Machine-learning estimates, not calculations

Crystal	Theory	Work per unit area to separate the interface into two free surfaces [J m-2]
Fm-3m Ag(111)/P4/mbm Hf3Ge2(100) junction	estimated r2SCAN+rVV10	2.3
R-3m SrSn2As2(0001)/Pm-3m YB6(111) junction	estimated r2SCAN+rVV10	0.56